Estimated by a model fitted to DFT

## litharge-type SnO, Be substituting for Sn paired with Mg replacing a Sn atom
ML-predicted HSE06 results
binding energy (positive if they attract) (Fermi level at the conduction band's bottom): 0.08 eV

## HfZrO4 in Pc, single La atom replacing Hf paired with an interstitial O atom at nearest-neighbour distance, an ordered alloy
ML-estimated HSE06 results
fixed-charge binding energy (q = +2): 0.87 eV

## 4H-SiC, substitutional germanium on the carbon sublattice beside boron at a carbon site
ML-estimated HSE06 results
remark: shallow levels aren't counted
ε(0/-1) above the valence band maximum: 1.21 eV

## cubic Y2O3 in Ia-3, germanium replacing an yttrium atom next to tellurium substituting for oxygen
ML-predicted HSE06 results
binding energy in the neutral charge state: 1.46 eV

## alpha-quartz SiO2 in P3221, B on Si's site next to Na on Si's site
ML-HSE06 results
binding energy for E_F pinned at the conduction band's bottom: -1.79 eV

## rutile GeO2 in P42/mnm, extra, interstitial Ni atom beside an extra, interstitial Mn atom
ML-estimated HSE06 results
remark: shallow levels aren't counted
thermodynamic +2/+1 level above the valence band: 2.5 eV

## sinoite (Si2N2O), C on the O site next to Ge replacing a Si atom
ML-estimated HSE06 results
binding energy for C_O(0) + Ge_Si(0) → C_O–Ge_Si(0): 0.37 eV

## alpha-BeO, Zr occupying one Be site paired with the Cl_O substitutional defect at nearest-neighbour distance
ML-predicted HSE06 results
pair binding energy for a Fermi level at the conduction band's bottom: 2.03 eV

## bulk 2H-MoS2, Be on Mo's site next to Nb on Mo's site
surrogate HSE06 results
binding energy of the complex formed via Be_Mo(0) + Nb_Mo(-1) → Be_Mo–Nb_Mo(-1): 0.2 eV

## zinc-blende InP, Mg substituting for In beside K substituting for In
estimated HSE06 results
remark: shallow levels aren't counted
thermodynamic charge transition level (-2/-3) from the valence band: 1 eV

## monoclinic HfO2 in P21/c, yttrium at a hafnium site beside substitutional silicon on the oxygen sublattice
ML-estimated HSE06 results
equilibrium binding energy at the host's own trapped hole's level: 1.17 eV

## wurtzite GaN in P63mc, Zr on Ga's site next to interstitial vanadium (V, which isn't a vacancy)
ML-hybrid DFT (HSE06) results
E_b (p-type limit, E_F = E_v, positive if bound): -1.25 eV

## beta-Ga2O3 in C2/m, N_O-O_i pair
ML-HSE06 results
remark: shallow levels aren't counted
+1/0 ionization level above the VBM: 2.22 eV

## wurtzite AlN, Fe_Al-Se_N pair
estimated HSE06 results
remark: shallow levels aren't counted
+2/+1 ionization level above the VBM: 0.15 eV

## hexagonal BN, O_i interstitial beside iron on the boron site
ML-predicted HSE06 results
remark: shallow levels aren't counted
distance of the -2/-3 level below the conduction band: 0.39 eV

## bixbyite In2O3 in Ia-3, lithium atom occupying an indium site paired with a lithium atom at an interstitial site
ML-predicted HSE06 results
remark: shallow levels aren't counted
transition level for +1/0 relative to the VBM: 0.66 eV

## diamond-cubic Ge in Fd-3m, complex of a Re_Ge substitution and interstitial Li
ML-estimated HSE06 results
pair binding energy at total charge 0: 0.37 eV

## hexagonal La2O3, interstitial Co atom next to substitutional Hf on the La site
ML-estimated HSE06 results
binding energy with pair and constituents neutral: 0.82 eV

## diamond cubic Si in Fd-3m, Fe_i-Na_i complex
estimated HSE06 results
remark: shallow levels aren't counted
transition level below conduction band (+2/+1): 0.81 eV

## BAs in F-43m, La interstitial carrying total charge +3, zinc-blende
ML-HSE06 results
migration barrier: 2.38 eV

## orthorhombic NiSi, Sc_Si-V_Si pair
estimated r2SCAN results
migration barrier: 1.89 eV

## baddeleyite (ZrO2), nearest-neighbor pair of the O vacancy and a Sn atom occupying a Zr site
ML-estimated HSE06 results
pair binding energy (Sn_Zr(0) + v_O(+2) → Sn_Zr–v_O(+2)): 0.42 eV

## WS2 in P63/mmc, 0 state of the Ge interstitial, bulk 2H
ML-estimated HSE06 results
migration barrier: 0.98 eV

## Ti in P63/mmc, substitutional P on the Ti sublattice diffusing with a Ti vacancy, hcp
ML-estimated r2SCAN results
diffusion barrier: 1.22 eV